Properties predicted by machine learning for real and hypothetical materials (not simulated directly)

ML-RPBE predicts that the InGdO3 (10-10) surface (No. 194) has an adsorption energy of CO by RPBE of -0.28 eV. ML-DFT (r2SCAN) gives MnIr3 (No. 194) an estimated band gap of 0.00 eV. an ML model of the study of a defect (r2SCAN, against HSE06's band edges) predicts that interstitial H in Zr2ON2 (C2/m) (remark: further charges may be stable) has a defect's formation energy in mid-gap, under the growth that favours it of 0.49 eV. ML-DFT (r2SCAN) gives CuAlSeS (No. 24) an electronic permittivity by r2SCAN of 6.45. ML-r2SCAN+rVV10 with HSE06 band edges predicts that single-layer Bi2Te3 contacted by Pt(110) (remark: this method failed a lab check) has an electron barrier of -0.45 eV. ML-DFT (r2SCAN) gives the Ca2LaYMn2Zn2 (100) surface (No. 217) a surface energy of 0.90 J/m². ML-HSE06+SOC predicts that the junction between Ga0.875Al0.125P and Mg0.75Zn0.25S, coherently strained to (001)-oriented In0.375Al0.625As (remark: this method failed a lab check) has an electron barrier from the first layer into the second of 0.53 eV. ML-DFT (r2SCAN) predicts that Na4MgCl6 (No. 167) has an estimated band gap of 5.84 eV. ML-DFT (r2SCAN) predicts that a pair of La_Pu and Pu_La antisite defects in K5La3PuAs3O13 (No. 2) (charge: 0) has an energy to exchange two nearby atoms of 0.39 eV. ML-HSE06, on the structure from r2SCAN predicts that CaLu5Sc5SiO18 (No. 7) has an electronic permittivity in HSE06 of 3.84. ML-r2SCAN+rVV10 gives TiCrFeAl (No. 216) (remark: without LO-TO splitting) a highest zone-center phonon of 371 cm⁻¹. ML-DFT (r2SCAN) gives ordered Th3Al2In1.5Ga3.5Co (No. 15) a plasma frequency of 2.19 eV. ML-r2SCAN+U gives SrCr2MoPbO9 (C2/m) an electron effective mass of 2.43 electron masses. ML-r2SCAN+rVV10 with HSE06 band edges gives tetragonal TiS2(112) with a LaSn3(111) overlayer (remark: this method failed a lab check) an electron barrier of 0.18 eV. ML-DFT (r2SCAN) predicts that Ca2HfO4 (Pmc21) has a mean linear thermal expansion at 300 K of 9.8 ppm/K. ML-r2SCAN+rVV10 with HSE06 band edges gives P-3m1 MgBe2N2(0001) on C2/m MnPS3(001) a valence offset (film less substrate) of 1.55 eV.